Estimates from a network trained on simulations for possibly hypothetical materials.

Calculations on C10H18P2Sn (C2/c, #15) with ML-r²SCAN+rVV10 yield a hole mass of 3.4 m_e. Calculations on AgSiP (I41/acd) with ML-DFT (r2SCAN) (remark: without LO-TO splitting) yield a top optical phonon of 525 cm⁻¹. With ML-r²SCAN+rVV10 with HSE06 band edges, we obtain for Fm-3m BaF2 (111) grown on I222 Ag2BaSnS4 (100) a valence offset (film less substrate) of -4.54 eV. Calculations on amorphous W65Si3Se32 with ML-DFT (r2SCAN) (remark: a learned potential made the glass) yield a static dielectric constant of 17.4. With ML-r²SCAN+rVV10, quasi-harmonic to first order, we obtain for InAl2AsSb2 (I-4m2, #119) a mean linear thermal expansion at 300 K by r2SCAN of 4.8 10⁻⁶/K. Calculations on CdZn6O7 (P63) with ML-DFT (r2SCAN) yield an electronic permittivity by r2SCAN of 4.64. With ML-r²SCAN with HSE06 band edges, we obtain for Zn_Cd in CdZn2S3 (Cc, #9) (in the growth that favours it most) (remark: further charges may be stable) a formation energy with Fermi level in mid gap of 0.01 eV. With ML-DFT (r2SCAN), we obtain for Sc2Co3Sn (P63/mmc) a bulk modulus of 118 GPa.